Learned estimates of DFT results (not calculations).

We ran ML-r2SCAN+U on CoIn₂O₄ (P1̄) and found that its magnetisation is 0.000 T.